Estimates, from a fitted model

# ML-estimated lattice constant a [nm]; ML-estimated thermal conductivity [W/(m K)]; ML-estimated bulk modulus K [gigapascals]; ML-estimated enthalpy of formation [eV/atom]
CeO0.23F0.77BiS2 (P4/nmm), 0.4041 0.86 71 -2.0
ZrP0.72S1.28 (P4/nmm), 0.4063 8.4 103 -1.6
NbCuSi (I4/mmm), 0.5145 14.2 176 -0.49
Tl6SCl4 (P4/mnc), 0.900 0.389 19.7 -0.9
CuNbSn (P63/mmc), 0.4483 8.4 127 -0.16
Ti1.08Nb0.9Cr3.82Mn0.2 (Fd-3m), 0.757 25.5 202 -0.07
TiZn1.3Ga1.7 (Pm-3m), 0.4067 42.0 105 -0.39
Pr3TlC (Pm-3m), 0.5021 1.75 66 -0.46